Approximate values from a learned model

When HgSr₃Te₆Zn₂ (P3m1, no. 156) is calculated with ML-HSE06, the estimated band gap is 1.05 eV. We ran ML-r2SCAN+rVV10 on Tl2SnO2 (P212121) and found that its hole mass is 0.86 m_e. We ran ML-r²SCAN on FP₄Sb₄ (P1, no. 1) and found that its bulk modulus is 20.9 GPa. We ran ML-r2SCAN+rVV10 on ordered CaTe₀.₂₅Se₀.₇₅ (Cc, no. 9) and found that its formation energy is -2.03 eV per atom. When AgGdO₈S₂ (I4̄, no. 82) is calculated with ML-r²SCAN, the static dielectric constant is 11.5. When Te₀.₄₆Ta₀.₃₄Y₀.₂O₂.₀₇ glass is calculated with ML-r2SCAN+rVV10 (remark: a learned potential made the glass), the Young's modulus is 65 GPa. When monolayer GaTe on NiTe2 is calculated with ML-r2SCAN+rVV10 with HSE06 band edges (remark: this method failed a lab check), the electron barrier is 0.92 eV. When Hf₀.₇Si₀.₁₇Zr₀.₁₃O₂ glass is calculated with ML-r2SCAN+rVV10 (remark: a learned potential made the glass), the Young's modulus is 132 GPa. When ordered Ga₃CuAg₂Te₀.₅S₄.₅As (P2₁, no. 4) is calculated with ML-r²SCAN, the electronic permittivity by r2SCAN is 8.2. We ran ML-r²SCAN on Al₃CTa₅ (P6₃/mcm, no. 193) and found that its resistivity at 300 K is 54 μΩ cm. When the InP/InGaAs (In fraction 0.5625) heterojunction grown on GaSb(001) is calculated with ML-HSE06 + SOC (remark: this method failed a lab check), the hole barrier from the first layer into the second is -0.38 eV. We ran ML-r²SCAN on Au₈Ni₂₃Ru (P3m1, no. 156) and found that its formation energy is 0.10 eV per atom.